Within an ML model of a dielectric-dependent hybrid + spin-orbit coupling, the SrHfxTi1−xO3 (x = 0.75)/BaxPb1−xHfO3 (x = 0.5) heterojunction on a (001) LaLuO3 substrate (remark: this method failed a lab check) is found to have a ΔEc (second layer relative to the first layer) of 0.24 eV.
Within an ML model of a dielectric-dependent hybrid + spin-orbit coupling, NaSbO3/Sr0.5Ca0.5HfO3 on YGaO3(001) (remark: this method failed a lab check) is found to have a ΔEc (second layer relative to the first layer) of 3.39 eV.
the KxAg1−xNbO3 (x = 0.5)/LaInO3 heterojunction on a (001) Ca0.5Pb0.5HfO3 substrate was studied in an ML model of a dielectric-dependent hybrid + spin-orbit coupling (remark: this method failed a lab check), where its ΔEc (second layer relative to the first layer) equals 2.00 eV.
the PbZrO3/SrHfxSn1−xO3 (x = 0.75) heterojunction on a (001) PbSnO3 substrate was studied in an ML model of a dielectric-dependent hybrid + spin-orbit coupling (remark: this method failed a lab check), where its ΔEc (second layer relative to the first layer) equals 1.88 eV.
SrSnO3/SrHf0.5Sn0.5O3 on PbZr0.25Ge0.75O3(001) was studied in an ML model of a dielectric-dependent hybrid + spin-orbit coupling (remark: this method failed a lab check), where its ΔEc (second layer relative to the first layer) equals 2.42 eV.
Within an ML model of a dielectric-dependent hybrid + spin-orbit coupling, the PbZrxGe1−xO3 (x = 0.5)/CaSnO3 heterojunction on a (001) Ca0.5Pb0.5Zr0.5Ge0.5O3 substrate (remark: this method failed a lab check) is found to have a ΔEc (second layer relative to the first layer) of 0.10 eV.
Within an ML model of a dielectric-dependent hybrid + spin-orbit coupling, the KNbO3/YInO3 heterojunction on a (001) YAl0.5Sc0.5O3 substrate (remark: this method failed a lab check) is found to have a ΔEc (second layer relative to the first layer) of 2.16 eV.
β-Al1.5In0.5O3/β-Al1.25Ga0.75O3 on β-Ga2O3(001) was studied in an ML model of a dielectric-dependent hybrid + spin-orbit coupling (remark: this method failed a lab check), where its ΔEc (second layer relative to the first layer) equals 0.27 eV.
Within an ML model of a dielectric-dependent hybrid + spin-orbit coupling, the KTaxSb1−xO3 (x = 0.25)/CaSnO3 heterojunction on a (001) NdGaO3 substrate (remark: this method failed a lab check) is found to have a ΔEc (second layer relative to the first layer) of 1.56 eV.
Within an ML model of a dielectric-dependent hybrid + spin-orbit coupling, the BiGaO3/KxAg1−xTaO3 (x = 0.5) heterojunction on a (001) PrScO3 substrate (remark: this method failed a lab check) is found to have a ΔEc (second layer relative to the first layer) of 0.01 eV.
the β-AlGaO3/β-Al0.5In0.25Ga1.25O3 heterojunction on a (010) β-Al0.25In0.5Ga1.25O3 substrate was studied in an ML model of a dielectric-dependent hybrid + spin-orbit coupling (remark: this method failed a lab check), where its ΔEc (second layer relative to the first layer) equals -0.73 eV.
Within an ML model of a dielectric-dependent hybrid + spin-orbit coupling, SrTiO3/Ba0.5Sr0.5TiO3 on Sr0.5Ca0.5HfO3(001) (remark: this method failed a lab check) is found to have a ΔEc (second layer relative to the first layer) of -0.11 eV.